Properties predicted by machine learning for known or invented materials:

orthorhombic Ca3MnO4 (Cmmm) by ML-r2SCAN+U (remark: without LO-TO splitting) → highest Γ-point phonon frequency 493 cm-1
Sc2Rh2Ge (P21) by ML-r²SCAN → ρ(300 K) 102 μΩ-cm
amorphous (ZnO)0.517(ZrO2)0.333(Ga2O3)0.08(In2O3)0.069 by ML-r2SCAN+rVV10 (remark: a learned potential made the glass) → tensile modulus 108 GPa
monoclinic Na5SbO5 (C2/m) by ML-r²SCAN → static dielectric constant κ 8.0
tetragonal CsCu2Sb(001) slab (P42_12) by an ML model of the study of adsorption in HSE06 (starting from r2SCAN's structures) → H adsorption energy (HSE06) 0.39 eV
amorphous Si0.65B0.19Ta0.16O0.33N1.104 by ML-r²SCAN (remark: a learned potential made the glass) → low-frequency dielectric constant 9.4
monoclinic Zr2Pt2SnGe (Pm) by ML-r²SCAN (remark: without LO-TO splitting) → highest Γ-point phonon frequency 227 cm-1
PrB6(111) (Pm-3m)/In2Si2O7(110) (C2/m) by ML-r2SCAN+rVV10 with HSE06 band edges (remark: this method failed a lab check; 4f levels left out) → n-type SBH 0.51 eV
orthorhombic Ti4BN2(100) slab (Cmcm) by an ML model of the study of adsorption in HSE06 (starting from r2SCAN's structures) → Cl adsorption energy (HSE06) -3.15 eV
tetragonal La2InBi4(001) slab (P-4m2) by ML-RPBE → energy of oxygen adsorption with the revised Perdew–Burke–Ernzerhof (RPBE) functional -0.60 eV
MgZnSn2As4 (I-4), C on As's site, in the growth that favours it most by ML-r2SCAN+rVV10 with HSE06 band edges (remark: further charges may be stable) → formation energy with the Fermi level at midgap 2.67 eV
monoclinic HfNb4Mo4O18 (C2) by ML-r2SCAN, quasi-harmonic to first order → mean linear thermal expansion coefficient at 300 K from r2SCAN 3.9 10⁻⁶/K